{"compound": "Mn3In on a SiO2 substrate", "method": "ML-DFT (r2SCAN)", "remark": "a learned potential made the glass; this method failed a lab check", "effective metal work function [eV]": 4.28}
{"compound": "Cd3ZnP8", "space_group": "P21", "system": "Zn on P's site, in the growth that favours it most", "method": "ML-r2SCAN with HSE06 band edges", "remark": "further charges may be stable", "E_form (EF at midgap) [eV]": 1.91}
{"compound": "Fm-3m Pt (100)/F-43m LiZnN (100) interface", "method": "ML-r2SCAN+rVV10", "remark": "this method failed a lab check", "work per unit area to separate the interface into two free surfaces [J/m^2]": 3.07}
{"compound": "Ti2MoAu", "space_group": "P4/mmm, tetragonal", "method": "ML-DFT (r2SCAN)", "rigidity modulus [GPa]": 47.8}
{"compound": "ZnSiAsP", "space_group": "Cc, monoclinic", "system": "Ho_Zn", "method": "ML-r2SCAN with HSE06 band edges", "remark": "further charges may be stable; 4f levels left out", "E(+/0) - E_VBM [eV]": 1.69}
{"compound": "Y5V6Si3Ir", "space_group": "Pm-3, cubic", "method": "ML-DFT (r2SCAN)", "ΔEf [eV atom⁻¹]": -0.45}
{"compound": "SrRu2C2", "space_group": "R-3m, rhombohedral", "method": "ML-DFT (r2SCAN)", "ħω_p [eV]": 3.36}
{"compound": "Mn4AuGaN2", "space_group": "P-6m2", "method": "ML-DFT (r2SCAN)", "ΔEf [eV atom⁻¹]": -0.41}
{"compound": "Al2SnS", "space_group": "I-42d", "system": "(001) surface, from the bulk band edges", "method": "ML-hybrid DFT (HSE06)", "ionization potential (IP) [eV]": 5.57}
{"compound": "Ag5SbO4", "space_group": "Cmc21, orthorhombic", "system": "v_Ag", "method": "ML-hybrid DFT (HSE06)", "remark": "further charges may be stable", "E(0/−) - E_VBM [eV]": 0.28}
{"compound": "Sr2Mn12Nb3Ga3Co12", "space_group": "I-42m, tetragonal", "method": "ML-DFT (r2SCAN)", "ħω_p [eV]": 1.54}
{"compound": "MnY2ScS4", "space_group": "P2/m, monoclinic", "method": "ML-DFT (r2SCAN)", "rigidity modulus [GPa]": 50}
{"compound": "SiO2", "space_group": "Ia-3d", "system": "interstitial O", "method": "ML-r2SCAN with HSE06 band edges", "remark": "further charges may be stable", "E(+/0) - E_VBM [eV]": 0.96}
{"compound": "Na", "space_group": "P63/mmc", "system": "dilute Ge solute", "method": "ML-DFT (r2SCAN)", "enthalpy of dissolution of the solute from its elemental form [eV]": -0.19}
{"compound": "SrUO4", "space_group": "I41/a", "system": "interstitial Li, in the growth that favours it most", "method": "ML-r2SCAN with HSE06 band edges", "remark": "further charges may be stable", "E_form (EF at midgap) [eV]": -0.17}
{"compound": "C4H11AuBIN2", "space_group": "P-1, triclinic", "method": "ML-r2SCAN+rVV10", "rigidity modulus [GPa]": 4.81}
{"compound": "Y3Tl on a HfO2 substrate", "method": "ML-DFT (r2SCAN)", "remark": "a learned potential made the glass; this method failed a lab check", "effective metal work function [eV]": 3.28}
{"compound": "(112)-oriented CaGeN2 surface", "space_group": "P-4m2, tetragonal", "method": "ML-r2SCAN+rVV10", "ionization potential (IP) [eV]": 3.99}
{"compound": "BaThNb2O8", "space_group": "P222, orthorhombic", "method": "ML-DFT (r2SCAN)", "hole eff. mass [m_0]": 4.2}
{"compound": "interface of Ba0.5Pb0.5Hf0.25Ti0.75O3 with NaxAg1−xTaO3 (x = 0.5), pseudomorphic on LaAlO3(001)", "method": "an ML model of a dielectric-dependent hybrid+SOC", "remark": "this method failed a lab check", "conduction band offset (Na0.5Ag0.5TaO3 relative to Ba0.5Pb0.5Hf0.25Ti0.75O3) [eV]": 0.45}
{"compound": "AgRbHgGeS4", "space_group": "I-4, tetragonal", "system": "v_Rb", "method": "ML-hybrid DFT (HSE06)", "remark": "further charges may be stable", "E(0/−) - E_VBM [eV]": 0.09}
{"compound": "Sc4Ga6O15", "space_group": "P212121, orthorhombic", "method": "ML-DFT (r2SCAN)", "rigidity modulus [GPa]": 79}
{"compound": "LaTb6Nd2Al4Pb3", "space_group": "P4mm", "system": "(110) surface", "method": "ML-DFT (r2SCAN)", "surface energy per unit area [J/m^2]": 1.03}
{"compound": "PtTe2 monolayer in contact with NbS2", "method": "ML-r2SCAN+rVV10", "ideal work of separation (unrelaxed) [J/m^2]": 0.40}
{"compound": "interface of KNbO3 with BaxSr1−xGeO3 (x = 0.5), pseudomorphic on LaGaO3(001)", "method": "an ML model of a dielectric-dependent hybrid+SOC", "remark": "this method failed a lab check", "conduction band offset (Ba0.5Sr0.5GeO3 relative to KNbO3) [eV]": -1.05}
{"compound": "(0001)-oriented Y7GaNb8O32 surface", "space_group": "P1, triclinic", "system": "from the bulk band edges", "method": "ML-DFT (r2SCAN)", "ionization potential (IP) [eV]": 7.56}
{"compound": "KNd2NbO6", "space_group": "P21/c, monoclinic", "system": "temp. 300 K", "method": "ML-DFT (r2SCAN)", "phonon thermal conductivity of the isotopically pure crystal [W/mK]": 2.22}
{"compound": "GaRhVF6", "space_group": "P312, trigonal", "method": "ML-r2SCAN+U", "remark": "without LO-TO splitting", "highest Γ-point phonon frequency [1/cm]": 481}
{"compound": "CaCo2In5", "space_group": "Immm, orthorhombic", "method": "ML-DFT (r2SCAN)", "compression modulus [GPa]": 60}
{"compound": "Hf2Ta3Ag4As3O21", "space_group": "P-1", "method": "ML-r2SCAN+rVV10", "static εr": 24.4}
{"compound": "Li2Sr3Mg2Ga8N12", "space_group": "Cm, monoclinic", "method": "ML-DFT (r2SCAN)", "estimated band gap [eV]": 2.20}
{"compound": "KSrTaTcO6", "space_group": "Cmmm, orthorhombic", "method": "ML-DFT (r2SCAN)", "compression modulus [GPa]": 191}